Machine-learning estimates, not calculations

Calculations on Mo2B(101)/Lu2Ti2O7(100) with estimated r²SCAN+rVV10 (remark: this method failed a lab check: work of separation) yield a work per unit area to separate the interface into two free surfaces of 1.65 J/m2.

With estimated r²SCAN+rVV10, we obtain for Na3AgO2(001)/BaI2(100) a work per unit area to separate the interface into two free surfaces of 0.33 J/m2.

With estimated r²SCAN+rVV10, we obtain for YIr2(100)/Ba3GeO(010) (remark: this method failed a lab check: work of separation) a work per unit area to separate the interface into two free surfaces of 1.56 J/m2.

With estimated r²SCAN+rVV10, we obtain for MoP(0001)/Bi2GeO5(110) (remark: this method failed a lab check: work of separation) a work per unit area to separate the interface into two free surfaces of 2.2 J/m2.

Calculations on Pm-3m Ni3Si(110) on F-43m BeTe(110) with estimated r²SCAN+rVV10 (remark: this method failed a lab check: work of separation) yield a work per unit area to separate the interface into two free surfaces of 2.07 J/m2.

Calculations on YIr2(110)/Li(100) with estimated r²SCAN+rVV10 yield a work per unit area to separate the interface into two free surfaces of 2.75 J/m2.

Calculations on cubic TaN(100)/GaAs(110) with estimated r²SCAN+rVV10 (remark: this method failed a lab check: work of separation) yield a work per unit area to separate the interface into two free surfaces of 1.21 J/m2.

Calculations on ScAl3(111)/Li2PdO2(011) with estimated r²SCAN+rVV10 (remark: this method failed a lab check: work of separation) yield a work per unit area to separate the interface into two free surfaces of 1.18 J/m2.

With estimated r²SCAN+rVV10, we obtain for SrZnF4(112)/SrSb2O6(10-11) a work per unit area to separate the interface into two free surfaces of 1.37 J/m2.

Calculations on SrSn(111)/CuAl(001) with estimated r²SCAN+rVV10 yield a work per unit area to separate the interface into two free surfaces of 1.8 J/m2.

Calculations on Ti3B4(001)/CdTe(110) with estimated r²SCAN+rVV10 (remark: this method failed a lab check: work of separation) yield a work per unit area to separate the interface into two free surfaces of 1.53 J/m2.

Calculations on Pm-3m MgAg(110) on I-43d Cu15Si4(100) with estimated r²SCAN+rVV10 yield a work per unit area to separate the interface into two free surfaces of 2.44 J/m2.

With estimated r²SCAN+rVV10, we obtain for Rh(111) on top of molybdenum disilicide-structured WSi2(101) (remark: this method has passed no lab check, and failed one on pairs that react) a reversible work per unit area to separate the interface into two free surfaces of 4.7 J/m2.

Calculations on P63/mmc K3Sb(0001) on Fm-3m Na2S(111) with estimated r²SCAN+rVV10 yield a work per unit area to separate the interface into two free surfaces of 0.31 J/m2.

With estimated r²SCAN+rVV10, we obtain for Tc(0001)/CaO(100) (remark: this method failed a lab check: work of separation) a work per unit area to separate the interface into two free surfaces of 1.18 J/m2.

With estimated r²SCAN+rVV10, we obtain for InF3(0001)/Be2C(111) a work per unit area to separate the interface into two free surfaces of 2.09 J/m2.

With estimated r²SCAN+rVV10, we obtain for ZrW2(100)/Sb2S3(100) (remark: this method failed a lab check: work of separation) a work per unit area to separate the interface into two free surfaces of 3.53 J/m2.

Calculations on Ti2O3(01-12)/In(110) with estimated r²SCAN+rVV10 yield a work per unit area to separate the interface into two free surfaces of 0.79 J/m2.

With estimated r²SCAN+rVV10, we obtain for LuRh2(110)/hexagonal Co(0001) a work per unit area to separate the interface into two free surfaces of 3.55 J/m2.

Calculations on Pd5B2(100)/LaRh2(110) with estimated r²SCAN+rVV10 yield a work per unit area to separate the interface into two free surfaces of 3.39 J/m2.

With estimated r²SCAN+rVV10, we obtain for PdAs2(100)/Fe3O4(100) a work per unit area to separate the interface into two free surfaces of 1.61 J/m2.

With estimated r²SCAN+rVV10, we obtain for Rh2P(111)/WC(11-20) a work per unit area to separate the interface into two free surfaces of 3.61 J/m2.

With estimated r²SCAN+rVV10, we obtain for Hf2S(10-10)/Ir(100) a work per unit area to separate the interface into two free surfaces of 4.55 J/m2.

With estimated r²SCAN+rVV10, we obtain for Mo5Si3(101)/SrO(100) (remark: this method failed a lab check: work of separation) a work per unit area to separate the interface into two free surfaces of 1.31 J/m2.